Values estimated by a neural network for materials that may not exist (not simulated directly).

According to ML-r2SCAN+rVV10, Al3SbP2 in #119 has a valence-band hole effective mass of 0.47 m_0.

At the ML-r2SCAN level, Fr2BaNb2O7 in #12 shows a valence-band hole effective mass of 3.5 m_0.

According to ML-r2SCAN+U, Nb6V3O11 in #5 has a valence-band hole effective mass of 3.9 m_0.

According to ML-r2SCAN, La2CoVO6 in #14 has a valence-band hole effective mass of 7.4 m_0.

At the ML-HSE06 with spin-orbit coupling where it matters, averaged at 300 K, over all directions level, SrZn15S16 in #7 shows an average hole effective mass (HSE06) of 1.22 m_0.

According to ML-r2SCAN+rVV10, C4H6NiN8 in #14 has a valence-band hole effective mass of 5.3 m_0.

At the ML-r2SCAN level, Li2ZrPbS4 in #10 shows a valence-band hole effective mass of 0.41 m_0.

At the ML-r2SCAN+U level, Bi9Sb9Te4Se2O42 in P1 shows a valence-band hole effective mass of 6.7 m_0.

At the ML-r2SCAN+rVV10 level, CsHgSbSe3 in #36 shows a valence-band hole effective mass of 0.90 m_0.

At the ML-r2SCAN level, AgAlO2 in Pmna shows a valence-band hole effective mass of 1.53 m_0.

According to ML-r2SCAN+rVV10, Cs2SnIBr3 in #107 has a valence-band hole effective mass of 0.172 m_0.

According to ML-r2SCAN+rVV10, Fr4NpGe10H14SO5 in #9 has a valence-band hole effective mass of 7.5 m_0.

At the ML-r2SCAN level, NaYbMoIBrO7 in P-1 shows a valence-band hole effective mass of 8.8 m_0.

At the ML-r2SCAN+rVV10 level, LaTbLu3In3Br12 in #10 shows a valence-band hole effective mass of 2.01 m_0.

According to ML-r2SCAN+rVV10, Cs6GaAs4P5 in #65 has a valence-band hole effective mass of 1.92 m_0.

At the ML-r2SCAN level, ordered RbMg0.5Zn0.5F3 in #225 shows a valence-band hole effective mass of 3.6 m_0.